Crystal; Space group; Case; Method; Remark; Result
Lu₅Y₅Ni₄Pt₄Sc₂Sn₂Bi₄Sb₄; I4̄; temperature: 300; ML-r²SCAN; -; average lattice thermal conductivity κL at 300 K without isotope scattering (Boltzmann transport equation, r2SCAN) 3 W/(m K)
R3̄m PdCoO₂(0001)/F4̄3m CdSe(100) interface; -; -; ML-r²SCAN+rVV10 with HSE06 band edges; this method failed a lab check; n-type Schottky barrier height 0.1 eV
Zr2Ta3Co30Mo5; I4/mmm; -; ML-r²SCAN; -; estimated E_gap 0.0 eV
Rb₄Mg₈CdS₁₁; Immm; -; ML-r²SCAN and r²SCAN+rVV10; -; electronic dielectric constant 3.8